Cs3ScSb2 [Ibam] by ML-r2SCAN+rVV10 -> electron m* (∥ c) 0.61 mₑ
NaHfO5As [C2/c] by ML-r²SCAN -> electron m* (∥ c) 0.33 mₑ
PuCs2Br4Cl2 [I4/mmm] by ML-r2SCAN+rVV10 -> electron m* (∥ c) 19.7 mₑ
MgGa2Se4 [I-42m] by ML-r²SCAN -> electron m* (∥ c) 0.202 mₑ